ML-r²SCAN+U shifted to the HSE06 gap gives palladium tetrachloride (PdCl4) (space group I41/a) an optical absorption coefficient for vertical transitions at a wavelength of 589 nm of 10.1 per μm.

ML-r²SCAN shifted to the HSE06 gap gives ZrO(SeO4) (space group C2/c) an optical absorption coefficient for vertical transitions at a wavelength of 589 nm of 0.0 per μm.

ML-r²SCAN shifted to the HSE06 gap predicts that Cs2CaCu(CN)6 (space group Cm) has an optical absorption coefficient for vertical transitions at a wavelength of 589 nm of 0.0 per μm.

ML-r²SCAN+rVV10 shifted to the HSE06 gap gives C12H24Cl3O12Sm (space group R3) an optical absorption coefficient for vertical transitions at a wavelength of 589 nm of 0.0 per μm.

ML-r²SCAN shifted to the HSE06 gap predicts that MgThN2 (space group R-3m) has an optical absorption coefficient for vertical transitions at a wavelength of 589 nm of 0.0 per μm.

ML-r²SCAN+rVV10 shifted to the HSE06 gap gives MgGa2TeSe3 (space group P1) an optical absorption coefficient for vertical transitions at a wavelength of 589 nm of 0.0 per μm.

ML-r²SCAN shifted to the HSE06 gap + SOC predicts that CaBiS2Br (space group C2/m) has an optical absorption coefficient for vertical transitions at a wavelength of 589 nm of 0.0 per μm.

ML-r²SCAN+U shifted to the HSE06 gap gives AlVSiBO6 (space group P21/c) an optical absorption coefficient for vertical transitions at a wavelength of 589 nm of 0.0 per μm.

ML-r²SCAN+U+rVV10 shifted to the HSE06 gap gives Mn3O(OH)4 (space group P-3m1) an optical absorption coefficient for vertical transitions at a wavelength of 589 nm of 0.0 per μm.

ML-r²SCAN+rVV10 shifted to the HSE06 gap predicts that KLu5Se8 (space group Pna21) has an optical absorption coefficient for vertical transitions at a wavelength of 589 nm of 0.0 per μm.

ML-r²SCAN+rVV10 shifted to the HSE06 gap predicts that AuBiF6 (space group C2/m) has an optical absorption coefficient for vertical transitions at a wavelength of 589 nm of 0.0 per μm.

ML-r²SCAN+rVV10 shifted to the HSE06 gap gives Cs6InSb3 (space group P21/m) an optical absorption coefficient for vertical transitions at a wavelength of 589 nm of 17.9 per μm.

ML-r²SCAN+rVV10 shifted to the HSE06 gap gives Li2Ca3Br8 (space group C2/m) an optical absorption coefficient for vertical transitions at a wavelength of 589 nm of 0.0 per μm.

ML-r²SCAN+U+rVV10 shifted to the HSE06 gap predicts that KSbCoI6 (space group C2) has an optical absorption coefficient for vertical transitions at a wavelength of 589 nm of 0.0 per μm.

ML-r²SCAN+U shifted to the HSE06 gap gives GaCrF5 (space group Immm) an optical absorption coefficient for vertical transitions at a wavelength of 589 nm of 0.0 per μm.

ML-r²SCAN+rVV10 shifted to the HSE06 gap predicts that Fr2RbLaBr6 (space group C2/m) has an optical absorption coefficient for vertical transitions at a wavelength of 589 nm of 0.0 per μm.